According to ML-r2SCAN meta-GGA, the Ga<sub>2</sub>AsP (110)–ScAu interface has an interface energy of -0.05 J/m². According to ML-r2SCAN meta-GGA, the BeTe (001)–NbRh<sub>3</sub> interface has an interface energy of 0.97 J/m². At the ML-r2SCAN meta-GGA level, the In<sub>2</sub>AsP (001)–LaZn interface shows an interface energy of -1.96 J/m². According to ML-r2SCAN meta-GGA, TiIr on InAlAs2(001) has an interface energy of 0.78 J/m². According to ML-r2SCAN meta-GGA, IrGa on SiGe(001) has an interface energy of 0.24 J/m². According to ML-r2SCAN meta-GGA, the GaAs (110)–HfRh<sub>3</sub> interface has an interface energy of 0.37 J/m². At the ML-r2SCAN meta-GGA level, the SiGe (110)–Ti<sub>3</sub>Sb interface shows an interface energy of 0.05 J/m². According to ML-r2SCAN meta-GGA, the ZnO (10-10)–TiS interface has an interface energy of -1.32 J/m². At the ML-r2SCAN meta-GGA level, the InAs (100)–HfGe interface shows an interface energy of 0.52 J/m². According to ML-r2SCAN meta-GGA, the BeTe (001)–RuZn<sub>3</sub> interface has an interface energy of 0.83 J/m². At the ML-r2SCAN meta-GGA level, NbCrN on InAlP2(001) shows an interface energy of 0.26 J/m². At the ML-r2SCAN meta-GGA level, the InGaP<sub>2</sub> (001)–W<sub>5</sub>Si<sub>3</sub> interface shows an interface energy of 1.24 J/m². At the ML-r2SCAN meta-GGA level, the In<sub>2</sub>AsP (110)–HfOs interface shows an interface energy of 0.66 J/m². At the ML-r2SCAN meta-GGA level, the O-terminated diamond (100)–HfW<sub>2</sub> interface shows an interface energy of -3.86 J/m². According to ML-r2SCAN meta-GGA, LaCu2 on InAlP2(001) has an interface energy of -1.40 J/m². According to ML-r2SCAN meta-GGA, the InAlP<sub>2</sub> (110)–AuSn interface has an interface energy of 0.64 J/m². According to ML-r2SCAN meta-GGA, HfRh on AlGaAs2(001) has an interface energy of 0.55 J/m². According to ML-r2SCAN meta-GGA, La3In on AlN(10-10) has an interface energy of 1.09 J/m². At the ML-r2SCAN meta-GGA level, the AlN (000-1)–IrGe interface shows an interface energy of 2.04 J/m². At the ML-r2SCAN meta-GGA level, the AlSb (001)–Mo<sub>3</sub>Ga interface shows an interface energy of 1.46 J/m². According to ML-r2SCAN meta-GGA, the β-Ga<sub>2</sub>O<sub>3</sub> (001)–MgPd interface has an interface energy of -1.02 J/m². According to ML-r2SCAN meta-GGA, NbB2 on CdS(10-10) has an interface energy of 0.74 J/m². At the ML-r2SCAN meta-GGA level, TiZn2 on AlGaN2(000-1) shows an interface energy of -0.11 J/m². At the ML-r2SCAN meta-GGA level, WNi4 on AlGaN2(0001) shows an interface energy of 2.12 J/m².